1. Cd2 Hg1 Te3 [Fdd2, No. 43]: ML-r2SCANh predicted energy band gap 1.06 eV
2. Sr5Ge3 on 4H-SiC(000-1): ML-r2SCAN with HSE06 band edges (remark: this method failed a lab check) n-type SBH 2.57 eV
3. Li3 Lu1 O8 P2 [P2₁/m, No. 11]: ML-DFT-r2SCAN bulk modulus B 84 GPa
4. junction between GaAsSb (Sb fraction 0.375) and In₀.₂₅Al₀.₇₅As₀.₇₅Sb₀.₂₅, strained to InP (001): ML-HSE06+SOC (remark: this method failed a lab check) valence band lineup (first layer measured from the second layer) 0.46 eV
5. C₄H₅DyN₂O₇S [P2₁/c, No. 14]: ML-DFT-r2SCAN r2SCAN electronic dielectric constant 2.85
6. Nb3 Ni4 Si2 [P6̄2m, No. 189], single Ni ↔ Si site swap, charge: 0: ML-DFT-r2SCAN formation energy of a pair of neighbouring anti-site defects 1.28 eV
7. Ba0.5Ca0.5SnO3/KTa0.75Sb0.25O3 on AgTaO3(001): an ML model of a dielectric-dependent hybrid+SOC (remark: this method failed a lab check) valence band lineup (first layer measured from the second layer) -0.13 eV
8. F2 Fe3 O8(100) surface [P2₁/c, No. 14]: ML-DFT-r2SCAN ionisation energy 7.34 eV
9. YAs on GaN(000-1): ML-DFT-r2SCAN interface energy E_int 1.55 J/m2
10. largely disordered AgOs on amorphous HfO2: ML-DFT-r2SCAN (remark: a learned potential made the glass) work of separation W_sep without relaxation 1.05 J/m2
11. tetragonal Zr₃GeO₈ (001)/hexagonal CdSe (112̄0) heterojunction: ML-r2SCAN+rVV10 with HSE06 band edges valence band lineup (film measured from the substrate) -2.48 eV
12. hexagonal MoTe₂ (0001)/monoclinic Y₂SiO₅ (111̄) heterojunction: ML-r2SCAN+rVV10 with HSE06 band edges valence band lineup (film measured from the substrate) 1.99 eV
13. monolayer PtSe2 on NiTe2: ML-r2SCAN+rVV10 with HSE06 band edges (remark: this method failed a lab check) n-type SBH 0.68 eV
14. Au4 Ge5 Ni1 [P4/mmm, No. 123]: ML-DFT-r2SCAN bulk modulus B 105 GPa
15. O7 Re2 [P2₁/c, No. 14]: ML-DFT-r2SCAN formation energy from the elements -1.65 eV/atom
16. Hf1 La6 Si1 Sn4 [R3̄m, No. 166]: ML-DFT-HSE06 predicted energy band gap 0.00 eV